Rough figures, taken from calculations and perturbed at random.

The E_bind ((C_Al-Zn_Al)′′′ formed from C_Al′′ + Zn_Al′, positive = bound) that approximate r2SCAN assigns to carbon incorporated on the aluminum sublattice complexed with zinc incorporated on the aluminum sublattice (C_Al–Zn_Al) in α-aluminum oxide (remark: C_Al–Zn_Al(-3) has rearranged away from the named sites; the host may rearrange around C_Al–Zn_Al(-3); the host may rearrange around C_Al(-2)) is 0.59 eV.
Applied to oxygen incorporated on the phosphorus sublattice complexed with sulfur incorporated on the phosphorus sublattice (O_P–S_P) in zincblende indium phosphide (F-43m, #216), approximate r2SCAN gives the E(d = 5.91 Å) − E(nearest pair) for q = +2 (lowest found) as -0.04 eV.
Density functional theory with approximate r2SCAN (VASP, relaxed, cells: 2, spin orbit: False) puts the ΔE_seg (bulk reference) for Sb for Si in plane 2 (site 1, with 4 Si as neighbours) at a contact of amorphous Pt0.50Si0.50 on Si, sample 4 at -0.80 eV.
Question: For migration of the Mn_Ni–V_Ni pair in fluorite-type nickel disilicide (remark: The final single points moved r2SCAN's barrier by +0.35 eV, so it depends on the k-points, or on which electronic state a run finds; In r2SCAN the search met a form with two or more host atoms on other elements' sites, 1.5 eV under the path's top; The r2SCAN search in 96 sites also met a path whose top is at only about 3.0 eV), what is the Em (3D) in approximate r2SCAN? Answer: 4.11 eV.
For a system consisting of monolayer WSe2 on Cu(110), the approximate r2SCAN+rVV10 unrelaxed work of adhesion is about 0.92 J/m^2.
If approximate r2SCAN+rVV10 with HSE06 band edges is used for R-3 CaSnO3(10-14) with an I4mm BaSrTi2O6(100) [perovskite (110)] overlayer, the resulting CBO (film relative to the substrate) is about -1.0 eV.
